# Values estimated by a neural network (not calculations)

1. Fe4C13O12S4 (space group P-1, no. 2): ML-DFT-r2SCAN (remark: without LO-TO splitting) highest phonon wavenumber at q = 0 (without LO–TO splitting) 2041 cm^-1